Machine-learning estimates, not calculations

crystal	symmetry	system	functional	remark	result
wurtzite AlN	-	Fe on Al's site next to a vacancy of N	ML-predicted HSE06	shallow levels aren't counted	(-1/-2) level measured from the valence band maximum 5.07 eV
polar orthorhombic HfO2	-	nearest-neighbour configuration of the N interstitial and a single As atom replacing O	surrogate HSE06	shallow levels aren't counted	+4/+2 level relative to the VBM 1.97 eV
SiGe, ordered as zinc blende (the real alloy is random)	-	nearest-neighbour pair of Li at an interstitial site and I occupying one Ge site	ML-HSE06	shallow levels aren't counted	transition level above valence band (+3/+2) 0.09 eV
α-Al2O3	R-3c	one O atom in an interstitial position in the first coordination shell of an empty Al lattice site	ML-estimated HSE06	shallow levels aren't counted	transition level for 0/-1 relative to the VBM 1.45 eV
4H-SiC	-	As on Si's site next to Be on C's site	estimated HSE06	shallow levels aren't counted	E(+1/0) − E_VBM 0.51 eV
Si2N2O	Cmc21	C on N's site next to Sn on Si's site	ML-predicted HSE06	shallow levels aren't counted	location of ε(-1/-3) above the valence band edge 5.71 eV
zinc-blende AlAs	-	vacant As site next to P substituting for Al	ML-HSE06	shallow levels aren't counted	transition level above valence band (+2/+1) 0.38 eV
baddeleyite (ZrO2)	-	nearest-neighbour pair of the Ta-on-Zr substitution and a single B atom replacing Zr	ML-estimated HSE06	shallow levels aren't counted	transition level above valence band (+2/+1) 0.55 eV
antiferrodistortive SrTiO3	-	N atom occupying an O site beside substitutional Al on the Sr sublattice	ML-predicted HSE06	shallow levels aren't counted	thermodynamic charge transition level (+5/+4) from the valence band 1.55 eV
α-quartz SiO2	-	complex of nitrogen in place of one oxygen atom and yttrium substituting for silicon	estimated HSE06	shallow levels aren't counted	E(+1/0) − E_VBM 1.99 eV
rutile SnO2	P42/mnm	C in place of one Sn atom next to Re on the Sn site	estimated HSE06	shallow levels aren't counted	position of the +1/0 level above the VBM 2.81 eV
zinc-blende CdTe	-	single Cu interstitial next to Br on the Te sublattice	estimated HSE06	shallow levels aren't counted	thermodynamic charge transition level (+2/0) from the valence band 1.4 eV